{"formula": "H23C31BrNO3F3", "sg": "P-1", "xc": "ML-r²SCAN+rVV10 shifted to the HSE06 gap", "onset of direct absorption at 1 per μm [eV]": 3.26}